ML estimates (not simulated directly):

- Fm-3m NbN(100)/P6_3/mcm Ti5Si3(0001): ML-r²SCAN+rVV10 contact potential 0.14 eV
- P6_3/mmc Ta2AlC(0001)/P6_3/mmc Pm(0001): ML-r²SCAN+rVV10 contact potential 1.70 eV
- Fm-3m LaH2(111)/P6_3/mmc Ti2AlN(0001), fit 2: ML-r²SCAN+rVV10 contact potential -2.27 eV
- I-42m V3S(110)/Pnma NiSi(111): ML-r²SCAN+rVV10 contact potential -0.97 eV
- Pm-3m LaSn3(111)/Pm-3m MgPd(111): ML-r²SCAN+rVV10 contact potential -0.53 eV
- I4/mmm MoSi2(001)/P6/mmm AlB2(0001), fit 2: ML-r²SCAN+rVV10 contact potential -1.19 eV
- Pm-3m TmAu(111)/Pnma PdGe(101): ML-r²SCAN+rVV10 contact potential -1.70 eV
- Pmmn Cu3Al(100) on I4/mcm Nb5Ge3(110): ML-r²SCAN+rVV10 contact potential 0.94 eV
- Pmmn RuB2(001) on I4/mmm Y2BiO2(103), fit 4: ML-r²SCAN+rVV10 contact potential -0.19 eV
- P4/mmm MnAl(001)/R-3c Ti2O3(11-20), fit 2: ML-r²SCAN+rVV10 contact potential 0.38 eV
- Pm-3m YPd3(100)/Fm-3m TaC(100): ML-r²SCAN+rVV10 contact potential 1.19 eV
- Fm-3m TaC(100) on P6422 TaSi2(0001): ML-r²SCAN+rVV10 contact potential -0.60 eV
- Pm-3m SrHg(110)/Pm-3m LaMg(110): ML-r²SCAN+rVV10 contact potential -0.43 eV
- Im-3m Li(110)/P6_3/mcm Zr5Al3C(10-10): ML-r²SCAN+rVV10 contact potential -1.41 eV
- Fd-3m PrMg2(110) on P63/mmc Co(0001): ML-r²SCAN+rVV10 contact potential -1.75 eV
- P63/mmc Sr(10-11) on Fd-3m PrMg2(110): ML-r²SCAN+rVV10 contact potential -0.69 eV